These notes report only estimates from a machine-learned model of what the named methods would give, not calculations or measurements. Some random noise has been added.

For the E_bind (positive if bound) for neutral defects for a Sc_i-O_i pair in wurtzite AlN, the ML-predicted hybrid DFT (HSE06) value is 4.3 eV.
Estimated pairing energy (energy cost of separating the pair) for neutral defects for Pt(i)-H(F) in calcium fluoride (Fm-3m, no. 225) (ML-predicted hybrid DFT (HSE06)): 6.05 eV.
At the ML-predicted hybrid DFT (HSE06) level, the binding energy of the complex (neutral pair from neutral constituents, positive = bound) for interstitial F next to interstitial Sc in HfO2 (Pca21) is about 4.90 eV.
What does ML-predicted hybrid DFT (HSE06) give for the association energy (neutral pair from neutral constituents, positive means attraction) of the Au_Hf–Al_Hf center in m-hafnium oxide? about 0.94 eV.
The predicted binding energy (positive if they attract) (between neutral defects) for the Ta_i–P_Si pair in sinoite (disilicon dinitride oxide), using ML-predicted hybrid DFT (HSE06), is 3.58 eV.
In the ML-predicted hybrid DFT (HSE06) description of a vacancy of Sr next to Cu on Ti's site in tetragonal SrTiO3 (I4/mcm), the binding energy (positive if they attract) (between neutral defects) is -1.03 eV.
For a nearest-neighbor Si_B–B_i pair in BN (boron nitride) (F-43m, cubic), we find the ML-predicted hybrid DFT (HSE06) Eb (neutral pair from neutral constituents, energy cost of separating the pair) to be 0.65 eV.
For the binding energy (positive if they attract) (between neutral defects) of the Mn–La complex (Mnᵢ–La_Al) in wurtzite AlN, ML-predicted hybrid DFT (HSE06) yields about 0.3 eV.
Within ML-predicted hybrid DFT (HSE06), the E_bind (neutral pair from neutral constituents, energy cost of separating the pair) for the S_C–Au_i pair in diamond (C) comes to 0.9 eV.
In the ML-predicted hybrid DFT (HSE06) description of a substitutional yttrium impurity at the gallium site neighboring a vacant arsenic site (Y_{Ga}–Va_{As}) in CuAu-I ordered InGaAs2 (P-4m2, modeled as an ordered alloy), the binding energy (positive if they attract) (between neutral defects) is 0.5 eV.
When the 1NN complex of a vacancy on the Mo sublattice with barium occupying one Mo site in 1L MoSe2 (remark: all defects neutral) is treated with ML-predicted hybrid DFT (HSE06), the binding energy is 1.7 eV.
The entry for a manganese–phosphorus defect pair (Mnᵢ–P_Cu) in cuprite (dicopper oxide) records the ML-predicted hybrid DFT (HSE06) complex binding energy for neutral pair from neutral constituents (energy released on pairing) as 2.9 eV.
We report the ML-predicted hybrid DFT (HSE06) pair binding energy (positive means attraction) for neutral pair from neutral constituents for the (N<sub>O</sub> + Ta<sub>i</sub>) complex in rutile stannic oxide (P4<sub>2</sub>/mnm) as 3.59 eV.
